All values below are estimates from a machine-learned model of what the named method would give, not calculations or measurements. Some random noise has been added.

In estimated HSE06, the total binding energy (energy released on assembling the neutral cluster from isolated neutral defects) associated with the Se2V complex in diamond-cubic Ge (Fd-3m) is 4.90 eV.
Estimated HSE06 | a Cu–Mn defect pair (Cu(i)–Mn(i)) in zinc-blende GeSi (F-43m, cubic, an ordered alloy) | binding energy of the complex (energy released on pairing) for neutral defects | 0.68 eV
We consider In on Ge's site next to interstitial Pt in zinc-blende SiGe (F-43m, an ordered alloy), for which the estimated HSE06 binding energy of the complex for neutral pair from neutral constituents (energy cost of separating the pair) is 2.01 eV.
Estimated HSE06 total complex binding energy (summed formation energies of the neutral constituents minus that of the neutral cluster) for a vacancy decorated with one Ge and two N on adjacent substitutional sites in diamond cubic elemental silicon: 5.1 eV.
Question: For Sb on Si's site next to interstitial Fe in diamond cubic Si (Fd-3m), what is the binding energy of the complex for neutral pair from neutral constituents (positive = bound) in estimated HSE06? Answer: about -0.05 eV.
Result for the zirconium interstitial attached to a vacancy with four P on neighbouring lattice sites in diamond-cubic Ge (Fd-3m), estimated HSE06 level, capture energy (drop in energy on adding one neutral interstitial to the neutral cluster): about 2.8 eV.
The table lists the estimated HSE06 binding energy (energy released on pairing) for neutral defects for the manganese-ruthenium pair (Mn_Ge–Ru_Ge) in diamond-cubic Ge (Fd-3m) as about 1.2 eV.
Next is interstitial aluminum attached to a cluster of two Ga substituted next to a vacancy in diamond cubic Si (Fd-3m, No. 227), where estimated HSE06 puts the interstitial detachment energy (cost of moving the added interstitial far from the cluster, all species neutral) at 4.1 eV.
The estimated HSE06 functional places the total binding energy (fully separated minus clustered, neutral charge states throughout) for a vacancy whose nearest neighbours include three C and one Sn in diamond-cubic Ge (Fd-3m) at 1.18 eV.
Within the estimated HSE06 approximation, the binding energy (positive if they attract) (between neutral defects) for Pd on Si's site next to interstitial Fe in zinc-blende SiGe (F-43m, an ordered alloy) takes the value 1.7 eV.
For a system consisting of the complex formed by selenium on the germanium site and sodium in an interstitial position (Se_Ge–Na_i) in zinc-blende Si0.5Ge0.5 (atomically ordered alloy), the estimated HSE06 pair binding energy (neutral defects, positive if bound) is 0.45 eV.
The value we adopt for the estimated HSE06 binding energy of the added interstitial of the complex formed when an extra manganese atom between lattice sites joins a monovacancy with three Bi substituted in its first shell in germanium (Ge) (remark: all defects neutral) is 1.2 eV.
For the Nb–W complex (Nb(i)–W(i)) in Ge, the estimated HSE06 binding energy (positive if they attract) (between neutral defects) is 1.66 eV.
The estimated HSE06 binding energy Eb (positive means attraction) for neutral defects for the Cd(Ge)–C(i) center in zinc-blende Si0.5Ge0.5 (an ordered alloy) is 2.0 eV.
Applied to Hfᵢ-Zn_Ge in diamond-cubic Ge, estimated HSE06 gives the pairing energy (neutral pair from neutral constituents, isolated defects minus complex) as 1.6 eV.
